formula  symmetry  theory  refractive index n (λ = 589 nm)
monoclinic H20 N4 O28 Se1 U1  Cc  ML-r²SCAN+rVV10 shifted to the HSE06 gap  1.6
Na<sub>3</sub>AlGa<sub>2</sub>Br<sub>12</sub>  Cm, No. 8  ML-r²SCAN+rVV10 shifted to the HSE06 gap  1.8
Rb<sub>2</sub>TiF<sub>6</sub>  Fm-3m, No. 225  ML-r²SCAN shifted to the HSE06 gap  1.5
MnFeF<sub>5</sub>  Immm, No. 71  ML-r²SCAN+U shifted to the HSE06 gap  1.6
C<sub>14</sub>H<sub>10</sub>BrN<sub>3</sub>  Cc, No. 9  ML-r²SCAN+rVV10 shifted to the HSE06 gap  2.0
Sm<sub>2</sub>MnAlO<sub>6</sub>  P2<sub>1</sub>/c, No. 14  ML-r²SCAN+U+rVV10 shifted to the HSE06 gap  2.1
PbIn<sub>2</sub>Cl<sub>4</sub>  Pbam, No. 55  ML-r²SCAN+rVV10 shifted to the HSE06 gap  2.3
Ba<sub>3</sub>Mn<sub>7</sub>O<sub>10</sub>  Pmmn, No. 59  ML-r²SCAN+U shifted to the HSE06 gap  2.1
BaAgScTe<sub>2</sub>S  Cmcm, No. 63  ML-r²SCAN+rVV10 shifted to the HSE06 gap  3.4
Cr<sub>2</sub>Bi<sub>5</sub>Au<sub>3</sub>O<sub>6</sub>F<sub>28</sub>  P2<sub>1</sub>/c, No. 14  ML-r²SCAN+U+rVV10 shifted to the HSE06 gap  1.9
KCrO3(IO3)  P21/c  ML-r²SCAN shifted to the HSE06 gap  2.1
TlLuW<sub>2</sub>O<sub>8</sub>  P-3m1, No. 164  ML-r²SCAN shifted to the HSE06 gap  1.9